# Estimates from a network trained on simulations for possibly hypothetical materials (not calculations)

| Crystal | Space group | System | Functional | Remark | Result |
|---|---|---|---|---|---|
| ScTi₂N₃ | P4/nmm | - | ML-r²SCAN | - | G-modulus 195 GPa |
| BaAu₄ | I4/mmm | (101) surface | ML-r²SCAN | - | surface formation energy 0.67 J/m² |
| Cl₂Al₂Te₃S | C2 | - | ML-HSE06 | - | ε_∞ 5.76 |
| SrPd₅(112̄1) contact to BiFeO₃(112̄0) | - | - | ML-r2SCAN+rVV10 with HSE06 band edges | this method failed a lab check | Φ_Bn 1.33 eV |